AuBi$_{5}$S$_{8}$ (space group No. 216)
functional: ML-r2SCAN meta-GGA
F$_{vib}$(200 K): -11.0 meV per atom